Machine-learning estimates, not calculations

{"compound": "orthorhombic YSi (111)/rhombohedral Ba₂PCl (101̄4)", "method": "ML-r2SCAN+rVV10", "remark": "this method failed a lab check: work of separation", "W_sep [J/m2]": 0.91}